A fitted model's guesses for known or invented materials:

Calculations on IrSi on AlGaSb2(110) with ML-r²SCAN yield an interfacial energy per unit area (γ_int) of 0.87 J/m2.
Calculations on Lu2Mn3O6 in P-1, triclinic with ML-PBE0 yield a predicted Eg of 3.77 eV.
With ML-HSE, we obtain for CdTeS3 in P21/c a predicted Eg of 2.57 eV.
Calculations on Au(111) on ScN(001) (rock salt structure) with ML-r2SCAN+rVV10 with HSE06 band edges yield a Schottky barrier to the conduction band of 0.18 eV.
With ML-r2SCAN+D4, we obtain for a HfMo6S14Br12(11-20) slab in R-3m, rhombohedral an E_vac − E_VBM of 6.18 eV.
Calculations on the AlGaN (Al content 50%)–InGaN (In content 37.5%) heterointerface (substrate: GaN(0001)) with ML-HSE06 + SOC (remark: this method failed a lab check) yield a conduction band offset of In0.375Ga0.625N with respect to Al0.5Ga0.5N of -1.50 eV.
With ML-r²SCAN, we obtain for Cr2MnFeAl2 in Pmm2, orthorhombic an ωp of 2.34 eV.
With ML-r2SCAN with HSE06's shift, we obtain for a-Si–Sn–O (21.7 at.% Si, 11.7 at.% Sn and 66.7 at.% O) (remark: a learned potential made the glass; this method failed a lab check) a predicted Tauc gap energy ET of 4.08 eV.
Calculations on Sr vacancy hopping in SrMg4O5 in R-3m, rhombohedral (ion charge: 2, path: the easiest) with ML-HSE06 on a learned potential's paths yield a diffusion barrier of 0.99 eV.
With ML-r2SCAN+rVV10, we obtain for the Pd(111)/1L-ZrS2 junction an unrelaxed work of adhesion of 1.60 J/m2.
With ML-r²SCAN, we obtain for a neutral Ti-site vacancy (v(Ti)) in VTi in Fm-3m, cubic (under titanium-rich conditions) a formation energy E_f of 2.47 eV.
With ML-r²SCAN, we obtain for SrIn2O4 in Cmcm, orthorhombic a total (electronic + ionic) dielectric constant of 15.8.
Calculations on RbNbCl6 in C2/c, monoclinic with ML-r2SCAN+rVV10 yield a hole effective mass mh* of 5.4 m_0.
Calculations on the amorphous HfO2–TiTa interface with ML-r²SCAN (remark: a learned potential made the glass) yield an unrelaxed W_sep of 3.84 J/m2.
With ML-r²SCAN, we obtain for a neutral N-site vacancy (V(N)) in RbHf2N3 in P-3m1, trigonal (under nitrogen-rich conditions) a formation energy E_f of 4.02 eV.
With ML-r²SCAN, we obtain for a neutral Fr-site vacancy (V(Fr)) in FrPdTe in C2/m, monoclinic (under francium-rich conditions) a formation energy E_f of 2.35 eV.
With ML-r2SCAN+rVV10, we obtain for Y4AuPTe2 in P2/m an ωp of 2.58 eV.
Calculations on Cd2PdBr8 in C2/m with ML-HSE yield a predicted Eg of 1.65 eV.
With ML-r2SCAN+rVV10, we obtain for amorphous Ge63Ni37 oxynitride with 70% N (remark: a learned potential made the glass) a Young's modulus E of 112 GPa.
Calculations on Li(100) grown on CaPtO3(110) with ML-r2SCAN+rVV10 (remark: this method failed a lab check) yield a work of separation (WoS) of 4.39 J/m2.
With ML-r²SCAN, we obtain for Sr2Lu2O5 in Pbam, orthorhombic a bulk modulus of 107 GPa.
With ML-HSE, we obtain for a TiO2(012) slab in P21/c, monoclinic (from the bulk band edges) an E_vac − E_VBM of 8.19 eV.
With ML-r²SCAN, we obtain for LiCaMg2AlSi3O10F2 in P1, triclinic a formation energy from the elements of -3.22 eV/atom.
With ML-r2SCAN+rVV10 with HSE06 band edges, we obtain for the Co(0001)/1L-MoSi2N4 junction (remark: this method failed a lab check) a Schottky barrier to the conduction band of 0.40 eV.